Estimates, from a fitted model

# ML-estimated lattice constant a [angstroms]; ML-estimated incompressibility [GPa]; ML-estimated heat conductivity [W/(cm K)]; ML-estimated Debye characteristic temperature [K]
P312 BiPdAsO6, 4.97, 143, 0.0415, 380
R32 GdFe3(LaO3)4, 6.6, 162, 0.0317, 420
Fd-3m MgFe6O10, 8.5, 186, 0.073, 580
Pm-3m Te0.7Cu0.15Au0.1455W0.0045, 5.09, 40.9, 0.0107, 180
P4/nmm SmCuTeF, 4.17, 69, 0.0164, 240
I4/mmm BaCu2P2, 4.03, 65, 0.143, 310
Fm-3m Zr0.6Hf0.4C0.82, 4.01, 204, 0.333, 540
I-43d Ca4Sb2Si, 10.1, 43.2, 0.0115, 270